Estimated by a model fitted to DFT

crystal & symmetry & system & functional & result \\
\hline
beta-silicon nitride & - & Zr(Si)-Oᵢ pair & ML-predicted hybrid DFT (HSE06) & binding energy of the complex for Zr(Si)[0] + Oᵢ[0] ⇌ (Zr(Si)–Oᵢ)[0] (isolated defects minus complex) 0.95 eV \\
alpha-aluminum oxide & - & Y(Al)-Fᵢ pair & ML-estimated hybrid DFT (HSE06) & binding energy of the complex for Fermi energy at the valence band edge (isolated defects minus complex) 0.35 eV \\
monoclinic hafnia & - & P(O)-Sc(Hf) pair & estimated hybrid DFT (HSE06) & binding energy of the complex for P(O)[5+] + Sc(Hf)[1−] ⇌ (P(O)–Sc(Hf))[4+] (isolated defects minus complex) 1.81 eV \\
InGaZnO4 & P2/m & Be on Zn's site next to a vacancy of Ga, an ordered alloy & ML-predicted hybrid DFT (HSE06) & binding energy of the complex for Be(Zn)[0] + V(Ga)[2−] ⇌ (Be(Zn)–V(Ga))[2−] (isolated defects minus complex) 0.31 eV \\
AlN (aluminum nitride) & - & Ni(Al)-Sn(Al) pair & surrogate hybrid DFT (HSE06) & binding energy of the complex for Fermi energy at the conduction band edge (isolated defects minus complex) -0.24 eV \\
InP (indium(III) phosphide) & - & Ga(In)-P(In) pair & surrogate hybrid DFT (HSE06) & binding energy of the complex for Ga(In)[0] + P(In)[1+] ⇌ (Ga(In)–P(In))[1+] (isolated defects minus complex) 0.05 eV \\
4H-SiC & P63mc & Be on Si's site next to interstitial Cu & surrogate hybrid DFT (HSE06) & binding energy of the complex for Be(Si)[2−] + Cuᵢ[1+] ⇌ (Be(Si)–Cuᵢ)[1−] (isolated defects minus complex) 2.29 eV \\
GaN (gallium(III) nitride) & - & Te(N)-Zn(Ga) pair & ML-hybrid DFT (HSE06) & binding energy of the complex for Te(N)[2+] + Zn(Ga)[0] ⇌ (Te(N)–Zn(Ga))[2+] (isolated defects minus complex) 1.63 eV \\
h-BN & P63/mmc & interstitial Be next to interstitial Li & ML-hybrid DFT (HSE06) & binding energy of the complex for Beᵢ[0] + Liᵢ[1+] ⇌ (Beᵢ–Liᵢ)[1+] (isolated defects minus complex) 0.89 eV \\
cubic Y2O3 & Ia-3 & Ba on Y's site next to Ga on Y's site & ML-estimated hybrid DFT (HSE06) & binding energy of the complex for Ba(Y)[1−] + Ga(Y)[2−] ⇌ (Ba(Y)–Ga(Y))[3−] (isolated defects minus complex) -0.21 eV \\
baddeleyite (zirconium dioxide) & - & La(Zr)-Clᵢ pair & ML-estimated hybrid DFT (HSE06) & binding energy of the complex for Fermi energy at mid-gap (isolated defects minus complex) 0.54 eV \\
2H-MoS2 & P63/mmc & Mg on Mo's site next to interstitial H & surrogate hybrid DFT (HSE06) & binding energy of the complex for Mg(Mo)[1−] + Hᵢ[1+] ⇌ (Mg(Mo)–Hᵢ)[0] (isolated defects minus complex) 1.08 eV \\
zinc-blende GaSb & F-43m & Sc on Ga's site next to Sc on Ga's site & ML-hybrid DFT (HSE06) & binding energy of the complex for Sc(Ga)[0] + Sc(Ga)[0] ⇌ (Sc(Ga)–Sc(Ga))[0] (isolated defects minus complex) 0.01 eV \\
monoclinic gallium(III) oxide & - & Sc(Ga)-Crᵢ pair & surrogate hybrid DFT (HSE06) & binding energy of the complex for Sc(Ga)[0] + Crᵢ[2+] ⇌ (Sc(Ga)–Crᵢ)[2+] (isolated defects minus complex) 0.08 eV \\
ZnTe (zinc telluride) & - & P(Zn)-Se(Te) pair & ML-predicted hybrid DFT (HSE06) & binding energy of the complex for P(Zn)[1+] + Se(Te)[0] ⇌ (P(Zn)–Se(Te))[1+] (isolated defects minus complex) 0.36 eV \\
Si (silicon) & - & Fᵢ-Feᵢ pair & ML-predicted hybrid DFT (HSE06) & binding energy of the complex for neutral defects (isolated defects minus complex) 1.26 eV \\
diamond-cubic Ge & Fd-3m & P on Ge's site next to interstitial Li & ML-predicted hybrid DFT (HSE06) & binding energy of the complex for P(Ge)[1+] + Liᵢ[1+] ⇌ (P(Ge)–Liᵢ)[2+] (isolated defects minus complex) -0.38 eV \\
alpha-quartz germania & P3₁21, trigonal & Ga(O)-Cᵢ pair & estimated hybrid DFT (HSE06) & binding energy of the complex for Ga(O)[0] + Cᵢ[1+] ⇌ (Ga(O)–Cᵢ)[1+] (isolated defects minus complex) 3.64 eV \\
alpha-quartz silicon dioxide & P3₂21, trigonal & Cᵢ-Cᵢ pair & ML-predicted hybrid DFT (HSE06) & binding energy of the complex for Fermi energy at mid-gap (isolated defects minus complex) 3.67 eV \\
GaAs (gallium(III) arsenide) & - & pair made of Ga-site W and a vanadium interstitial defect & surrogate hybrid DFT (HSE06) & binding energy of the complex for W(Ga)[1+] + vanadiumᵢ[1+] ⇌ (W(Ga)–vanadiumᵢ)[2+] (isolated defects minus complex) 0.28 eV \\
CuAu-I ordered GaInAs₂ & - & Na(In)-Nᵢ pair, ordered alloy & surrogate hybrid DFT (HSE06) & binding energy of the complex for Fermi energy at mid-gap (isolated defects minus complex) 1.14 eV \\
zinc-blende SiGe & - & V(Si)-Beᵢ pair, ordered alloy & estimated hybrid DFT (HSE06) & binding energy of the complex for Fermi energy at mid-gap (isolated defects minus complex) 2.06 eV \\
ZnO (zinc(II) oxide) & - & V(O)-Znᵢ pair & ML-estimated hybrid DFT (HSE06) & binding energy of the complex for Fermi energy at the valence band edge (isolated defects minus complex) -1.57 eV \\
zircon-type hafnium orthosilicate & - & N(O)-Ti(Si) pair & ML-estimated hybrid DFT (HSE06) & binding energy of the complex for neutral defects (isolated defects minus complex) 0.18 eV \\